Machine-learning estimates, not calculations

Formula; Theory; Remark; Work of separation [J m⁻²]
Ti₄O₅ (100) (I4/m)/RbCaF₃ (100) (Pm3̄m); surrogate r²SCAN+rVV10; this method failed a lab check: work of separation; 0.98
P4/mmm CoPt(100) on C2/m Pt3Si(10-1); surrogate r²SCAN+rVV10; -; 3.69
ZnAl₂S₄ (100) (Fd3̄m)/HfZrO₄ (001) (P2₁) [ferroelectric hafnia (100)]; surrogate r²SCAN+rVV10; -; 0.95
YSi₂ (112̄0) (P6/mmm)/Rb₂PtS₂ (011) (Immm); surrogate r²SCAN+rVV10; this method failed a lab check: work of separation; 0.4
ZnGa₂S₄ (100) (I4̄)/RbSmO₂ (101̄4) (R3̄m); surrogate r²SCAN+rVV10; -; 0.57
Si (100) (Fd3̄m)/MgO₂H₂ (0001) (P3̄m1); surrogate r²SCAN+rVV10; -; 0.3
CoSi₂ (111) (Fm3̄m)/PdCu₃ (110) (Pm3̄m); surrogate r²SCAN+rVV10; -; 3.44
Sr (001)/fluorite-type BaF₂ (110) interface; surrogate r²SCAN+rVV10; this method failed a lab check: a work of adhesion's change between two substrates; 0.65
PtAl (100) (P2₁3)/AlAs (100) (F4̄3m); surrogate r²SCAN+rVV10; this method failed a lab check: work of separation; 1.69
Al(111) on MoN-ended MoN(11−20) (δ-MoN structure); surrogate r²SCAN+rVV10; this method has passed no lab check, and failed one on pairs that react; 3.2
NbB₂ (0001) (P6/mmm)/SrPd₂ (110) (Fd3̄m); surrogate r²SCAN+rVV10; -; 3.52
HoS (100) (Fm3̄m)/ZnSiAs₂ (100) (I4̄2d); surrogate r²SCAN+rVV10; this method failed a lab check: work of separation; 0.89
Ag (111) (Fm3̄m)/Hf₃Si₂ (110) (P4/mbm); surrogate r²SCAN+rVV10; -; 2.94
LiPd (0001) (P6̄m2)/Be (0001) (P6₃/mmc); surrogate r²SCAN+rVV10; -; 3.29
CaCO₃ (101̄4) (R3̄c)/MgGeN₂ (010) (Pna2₁); surrogate r²SCAN+rVV10; -; 0.97
Pt₂Si₃ (0001) (P6₃/mmc)/La₂O₂S (0001) (P3̄m1); surrogate r²SCAN+rVV10; this method failed a lab check: work of separation; 1.95
Pm-3n W(100) on Fd-3m Si(110); surrogate r²SCAN+rVV10; this method failed a lab check: work of separation; 4.31
KBr (110) (Fm3̄m)/SrTiO₃ (110) (Pm3̄m); surrogate r²SCAN+rVV10; -; 0.62
P-1 Bi4O7(100) on P-3m1 Pr2O3(01-11); surrogate r²SCAN+rVV10; -; 2.14
Mo₃Ga (110) (Pm3̄n)/Bi₄Si₃O₁₂ (110) (I4̄3d); surrogate r²SCAN+rVV10; this method failed a lab check: work of separation; 2.71
SrPd₅ (0001) (P6/mmm)/Mo₂B (211) (I4/mcm); surrogate r²SCAN+rVV10; -; 4.34
InGaSb₂ (100) (P4̄m2) [zincblende (110)]/GaS (0001) (P6₃/mmc); surrogate r²SCAN+rVV10; -; 0.19
Fd-3m Si(100) on P63mc PbI2(0001) [4H polytype]; surrogate r²SCAN+rVV10; -; 0.26
MnPt (110) (P4/mmm)/Ni₃Ge (110) (Pm3̄m); surrogate r²SCAN+rVV10; -; 3.93
Ta₂Si (101) (I4/mcm)/RbTmO₂ (101̄4) (R3̄m); surrogate r²SCAN+rVV10; this method failed a lab check: work of separation; 1.45
CdO (100) (Fm3̄m)/MgAl₂Se₄ (0001) (R3̄m); surrogate r²SCAN+rVV10; -; 0.39
BaS (100) (Fm3̄m)/GeSe (100) (Pnma); surrogate r²SCAN+rVV10; -; 0.49
Pt₂Ge₃ (100) (Pnma)/InSe (0001) (R3m); surrogate r²SCAN+rVV10; this method failed a lab check: work of separation; 0.77
V₅Si₃ (101) (I4/mcm)/RbI (110) (Fm3̄m); surrogate r²SCAN+rVV10; this method failed a lab check: work of separation; 0.64
HfB₁₂ (110) (Fm3̄m)/LaGa₂ (101̄2) (P6/mmm); surrogate r²SCAN+rVV10; -; 3.02
Mo₂N (101) (I4₁/amd)/Sr₄As₂O (001) (I4/mmm); surrogate r²SCAN+rVV10; this method failed a lab check: work of separation; 1.92
MoN (101̄0) (P6₃mc)/IrGe (001) (Pnma); surrogate r²SCAN+rVV10; -; 2.74